Machine-learning estimates, not calculations

ML-estimated HSE06 gives indium incorporated on the hafnium sublattice next to carbon in an interstitial position in HfSiO₄ (hafnium(IV) silicate) (space group I4₁/amd) a binding energy (positive if they attract) (In_Hf(-1) + C_i(+4) → In_Hf–C_i(+3)) of 2.27 eV. ML-predicted HSE06 predicts that hydrogen in an interstitial position next to potassium in an interstitial position in beta-gallium sesquioxide (space group C2/m) has a binding energy (positive if they attract) (H_i(+1) + K_i(+1) + 2 e⁻ → H_i–K_i(0)) of -0.05 eV. ML-predicted HSE06 predicts that gallium incorporated on the titanium sublattice next to silicon incorporated on the titanium sublattice in tetragonal strontium titanium trioxide (remark: shallow levels aren't counted) has a transition level above valence band (+1/-1) of 0.45 eV. ML-estimated HSE06 predicts that selenium incorporated on the oxygen sublattice next to tungsten incorporated on the germanium sublattice in rutile germanium(IV) oxide (remark: shallow levels aren't counted) has a transition level above valence band (+1/0) of 3.16 eV. ML-predicted HSE06 gives antisite arsenic on the boron sublattice next to a boron vacancy defect in c-boron monoarsenide (remark: shallow levels aren't counted) a transition level above valence band (0/-1) of 0.85 eV. estimated HSE06 gives lanthanum incorporated on the indium sublattice next to lithium incorporated on the indium sublattice in InGaZnO₄ (indium gallium zinc oxide) (space group P2/m) (long-range-ordered alloy) a binding energy (positive if they attract) (between neutral defects) of 0.59 eV. ML-predicted HSE06 gives cobalt in an interstitial position next to fluorine in an interstitial position in bromellite (beryllium monoxide) a binding energy (positive if they attract) (Co_i(+1) + F_i(-1) → Co_i–F_i(0)) of 1.41 eV. estimated HSE06 gives iron incorporated on the aluminum sublattice next to silicon incorporated on the nitrogen sublattice in wurtzite aluminium nitride a binding energy (positive if they attract) (Fe_Al(-1) + Si_N(-1) → Fe_Al–Si_N(-2)) of -0.04 eV. ML-predicted HSE06 gives cadmium incorporated on the hafnium sublattice next to nitrogen incorporated on the oxygen sublattice in polar orthorhombic hafnium(IV) oxide (space group Pca2₁) a binding energy (positive if they attract) (Cd_Hf(-2) + N_O(+1) → Cd_Hf–N_O(-1)) of 0.88 eV. estimated HSE06 gives aluminum incorporated on the tin sublattice next to silicon incorporated on the oxygen sublattice in tetragonal rutile tin(IV) oxide (remark: shallow levels aren't counted) a transition level above valence band (+5/+3) of 1.59 eV. estimated HSE06 gives magnesium incorporated on the tungsten sublattice next to nitrogen incorporated on the selenium sublattice in 2H-tungsten(IV) selenide a binding energy (positive if they attract) (between neutral defects) of 0.54 eV. surrogate HSE06 gives an oxygen vacancy defect next to nickel in an interstitial position in rock-salt magnesium monoxide a binding energy (positive if they attract) (v_O(0) + Ni_i(+1) → v_O–Ni_i(+1)) of 1.27 eV. estimated HSE06 predicts that scandium incorporated on the aluminum sublattice next to tungsten incorporated on the aluminum sublattice in corundum (aluminum(III) oxide) (remark: shallow levels aren't counted) has a transition level above valence band (-2/-3) of 7.77 eV. surrogate HSE06 gives Ca on B's site next to F on N's site in h-BN (space group P63/mmc) a binding energy (positive if they attract) (Ca_B(-1) + F_N(0) → Ca_B–F_N(-1)) of 2.93 eV. estimated HSE06 gives chlorine incorporated on the phosphorus sublattice next to zinc incorporated on the gallium sublattice in 3C-gallium monophosphide (remark: shallow levels aren't counted) a transition level above valence band (0/-1) of 1.96 eV. ML-predicted HSE06 gives K on In's site next to interstitial K in zinc-blende InP (space group F-43m) (remark: shallow levels aren't counted) a transition level above valence band (+1/0) of 0.21 eV.